Output of a DFT surrogate for possibly hypothetical materials.

* ZrIr3 on GaN(10-10): ML-r²SCAN specific interface energy γi 1.60 J m-2
* Ta5Si3 on α-Ga2O3(0001): ML-r²SCAN specific interface energy γi 0.02 J m-2